Machine-learning estimates, not calculations

Compound & Symmetry & System & Theory & Rate-limiting migration barrier [eV] \\
\hline
SiC & P63mc & interstitial P atom, q = +1, 4H & surrogate r2SCAN & 1.53 \\